compound	symmetry	system	functional	result
Ag1 Al1 Hg2 Te4	I-42m	-	ML-r2SCAN+rVV10	κ$_{L}$ (avg., isotopically pure, 300 K, r2SCAN-BTE) 0.5 W m⁻¹ K⁻¹
Mg4ZnCdTe3Se3	Imm2	at 300 K	ML-r2SCAN+rVV10	isotopically pure κ$_{ph}$ 7 W m⁻¹ K⁻¹
ordered CdSe$_{0.5}$Te$_{1.5}$	R-3	temperature: 300	ML-r2SCAN+rVV10	κ$_{L}$ (avg., isotopically pure, 300 K, r2SCAN-BTE) 0.8 W m⁻¹ K⁻¹
Ga1 Na26 Nb7 O32	P1	-	ML-r²SCAN	κ$_{L}$ (avg., isotopically pure, 300 K, r2SCAN-BTE) 2.0 W m⁻¹ K⁻¹
Rb2SrTa2O7	I4/mmm	at 300 K	ML-r2SCAN+U	isotopically pure κ$_{ph}$ 5 W m⁻¹ K⁻¹
B1 Li1 O8 S2	Pc	at 300 K	ML-r2SCAN+U	isotopically pure κ$_{ph}$ 2.3 W m⁻¹ K⁻¹
Ca7 O35 Sn7 Sr6	R-3	-	ML-r²SCAN	κ$_{L}$ (avg., isotopically pure, 300 K, r2SCAN-BTE) 2.5 W m⁻¹ K⁻¹
Li2 O6 Sb1 Ta1	R-3	temperature: 300	ML-r²SCAN	κ$_{L}$ (avg., isotopically pure, 300 K, r2SCAN-BTE) 9 W m⁻¹ K⁻¹
Bi3 Ir1 Mn1 S7 Sb1	P2$_{1}$/m	at 300 K	ML-r²SCAN	isotopically pure κ$_{ph}$ 1.2 W m⁻¹ K⁻¹
ordered SrTe$_{0.5}$Se$_{0.5}$	R3m	-	ML-r2SCAN+rVV10	κ$_{L}$ (avg., isotopically pure, 300 K, r2SCAN-BTE) 3.1 W m⁻¹ K⁻¹
Ca1 Na2 Te2	R-3m	temperature: 300	ML-r2SCAN+rVV10	κ$_{L}$ (avg., isotopically pure, 300 K, r2SCAN-BTE) 2.3 W m⁻¹ K⁻¹
copper stannate (CuSnO$_{3}$)	Pnma	at 300 K	ML-r²SCAN	isotopically pure κ$_{ph}$ 13 W m⁻¹ K⁻¹
N2 O4 Sr1	Ccce	at 300 K	ML-r2SCAN+rVV10	isotopically pure κ$_{ph}$ 2.7 W m⁻¹ K⁻¹
Br3 Cs1 V1	P6$_{3}$/mmc	at 300 K	ML-r2SCAN+U+rVV10	isotopically pure κ$_{ph}$ 1.2 W m⁻¹ K⁻¹
As1 Li2 Na1	Fm-3m	at 300 K	ML-r²SCAN	isotopically pure κ$_{ph}$ 3 W m⁻¹ K⁻¹
Mg3Hf2O7	Cmc21	temperature: 300	ML-r²SCAN	κ$_{L}$ (avg., isotopically pure, 300 K, r2SCAN-BTE) 4 W m⁻¹ K⁻¹
NaBGeAs2	R3m	temperature: 300	ML-r2SCAN+rVV10	κ$_{L}$ (avg., isotopically pure, 300 K, r2SCAN-BTE) 7 W m⁻¹ K⁻¹
Cr3In7SnSe9S4	Pnma	at 300 K	ML-r2SCAN+rVV10	isotopically pure κ$_{ph}$ 1.5 W m⁻¹ K⁻¹
AlB3N4	P-43m	temperature: 300	ML-r2SCAN+rVV10	κ$_{L}$ (avg., isotopically pure, 300 K, r2SCAN-BTE) 153 W m⁻¹ K⁻¹
RbLiIn2W4O16	C2/m	at 300 K	ML-r²SCAN	isotopically pure κ$_{ph}$ 2.1 W m⁻¹ K⁻¹
titanium nickel tin (TiNiSn)	C222$_{1}$	temperature: 300	ML-r2SCAN+rVV10	κ$_{L}$ (avg., isotopically pure, 300 K, r2SCAN-BTE) 13 W m⁻¹ K⁻¹
Al1 Au1 Se1	Amm2	at 300 K	ML-r2SCAN+rVV10	isotopically pure κ$_{ph}$ 9 W m⁻¹ K⁻¹
ordered Sc$_{0.25}$Ga$_{0.75}$N	Cm	-	ML-r²SCAN	κ$_{L}$ (avg., isotopically pure, 300 K, r2SCAN-BTE) 70 W m⁻¹ K⁻¹
Lu1 Nd1 O7 Si2	P2$_{1}$/c	temperature: 300	ML-r²SCAN	κ$_{L}$ (avg., isotopically pure, 300 K, r2SCAN-BTE) 4 W m⁻¹ K⁻¹